Surrogate-model predictions

When a substitutional arsenic impurity at the hafnium site adjacent to the lithium interstitial in monoclinic hafnium(IV) oxide (space group P21/c, #14) is calculated with ML-predicted hybrid DFT (HSE06) (remark: shallow levels aren't counted), the trap level Et − Ev (2+/0) is 3.03 eV.

We ran ML-hybrid DFT (HSE06) on a substitutional fluorine impurity at the carbon site adjacent to a substitutional gallium impurity at the carbon site in 4H-carborundum (remark: shallow levels aren't counted) and found that its trap level Et − Ev (2+/1+) is 1.31 eV.

When a substitutional iron impurity at the silicon site adjacent to the hydrogen interstitial in alpha-quartz silicon(IV) oxide (space group P3221, #154) is calculated with surrogate hybrid DFT (HSE06) (remark: shallow levels aren't counted), the trap level Et − Ev (1+/0) is 0.88 eV.

When a substitutional magnesium impurity at the hafnium site adjacent to a hafnium vacancy defect in monoclinic hafnium zirconate (space group Pc, #7) (modeled as an ordered alloy) is calculated with estimated hybrid DFT (HSE06) (remark: shallow levels aren't counted), the trap level Et − Ev (1-/2-) is 1.54 eV.